Neural-network predictions for materials that may not exist (not calculations).

* MgSe₀.₅₆₂₅S₀.₄₃₇₅–InP₀.₈₇₅As₀.₁₂₅ heterointerface on InP(001): ML-HSE06 + spin-orbit coupling (remark: this method failed a lab check) ΔEc (InAs₀.₁₂₅P₀.₈₇₅ relative to MgS₀.₄₃₇₅Se₀.₅₆₂₅) -0.90 eV